ML-G₀W₀@HSE06 with spin-orbit coupling gives AgZn3Pd(VO4)3 (C2/c) a predicted band-gap energy of 3.24 eV. ML-HSE gives a (100)-oriented surface of La₃O₃Sb (C2/m) (from the bulk band edges) an ionization potential of 2.44 eV. ML-HSE gives a (122)-oriented surface of GeMn₄O₁₆Si₃ (Amm2) (from the bulk band edges) an ionization potential of 8.65 eV. ML-r²SCAN predicts that AlCaGe₂ (P2₁/m) has a ΔHf of -0.40 eV per atom. ML-r²SCAN predicts that CrPd₁₂Sb₃ (P4/mmm) has a Drude plasma frequency calculated with r2SCAN of 2.57 eV. ML-r²SCAN predicts that YAg6Si2 (P4/mmm) has a bulk modulus B of 102 GPa. ML-HSE06 + SOC predicts that In₀.₄₃₇₅Ga₀.₅₆₂₅P/In₀.₉₃₇₅Al₀.₀₆₂₅P, pseudomorphic on GaAs(001) (remark: this method failed a lab check) has a conduction band step from In₀.₄₃₇₅Ga₀.₅₆₂₅P to In₀.₉₃₇₅Al₀.₀₆₂₅P of -0.27 eV. ML-GGA-PBEsol predicts that Be2Ge5N8 (P21/m) has a ΔHf of -0.37 eV per atom. ML-r²SCAN+rVV10 gives Li₈Se₉₂ glass (at.%) (remark: a learned potential made the glass) a mass density (ρ) of 4.22 g/cc. ML-r²SCAN+rVV10 with HSE06 band edges predicts that tetragonal KGa₃(112) on top of cubic BaSnO₃(100) has a valence band step from BaSnO₃ to KGa₃ of 3.04 eV. an ML model of the study of adsorption in HSE06+D4 (starting from r²SCAN's structures) predicts that the (10-11) surface of Mg4IrPdIn2 (P-6m2) has an E_ads(H) from HSE06+D4 of -0.57 eV. ML-r²SCAN with HSE06 band edges predicts that a Srᵢ center in Ca₂N₂Sr (I4/mcm) (in the growth that favours it most) (remark: further charges may be stable) has a formation energy ΔEf with the Fermi level at the center of the bandgap of 2.87 eV. ML-r²SCAN+rVV10 gives 1L InSe on a PdTe₂ electrode an unrelaxed work of adhesion of 0.28 J/m². ML-r²SCAN+rVV10 gives Cs4RbK3Cl8 (R-3m) a ΔHf of -2.28 eV per atom. ML-r²SCAN gives CrHgO₄ (Pnma) (at 300 K) a lattice contribution to thermal conductivity in the isotopically pure limit of 1.02 W m-1 K-1. ML-r²SCAN gives B₄NiO₇ (Pmn2₁) a static εr of 7.9. ML-r²SCAN+rVV10 gives the cubic TiN(100)/monoclinic HfTe₃(001) interface (remark: this method failed a lab check) a work per unit area to separate the interface into two free surfaces of 0.93 J/m². ML-HSE06 on a learned potential's paths predicts that Ni migration by the vacancy mechanism in NiZrO3 (Amm2) (charge: 2, path: the easiest) has a migration energy barrier of 1.60 eV. ML-r²SCAN+rVV10 gives monolayer α-In2Se3 (tetrahedral In down) on CoSi2(111) an unrelaxed work of adhesion of 0.31 J/m². ML-r²SCAN with HSE06 band edges gives a Te_F center in Al₂B₂F₂O₆Sn (I4₁/amd) (remark: further charges may be stable) a (0/-) level relative to the valence band maximum of 2.60 eV. ML-r²SCAN+rVV10 with HSE06 band edges gives cubic SrCl₂(111) on top of SrSe₃(100) (P4̄2₁m) a valence band step from SrSe₃ to SrCl₂ of -2.28 eV. ML-r²SCAN+rVV10 gives the antifluorite Mg₂Si(111)/cubic C(110) interface (remark: this method failed a lab check) a work per unit area to separate the interface into two free surfaces of 1.94 J/m². ML-r²SCAN+rVV10 with HSE06 band edges gives a film of Co(0001) on rock salt-type SrO(110) an n-type barrier height of 1.56 eV. ML-r²SCAN gives Ru2Si on ZnSe(001) an interfacial energy γ of 1.41 J/m².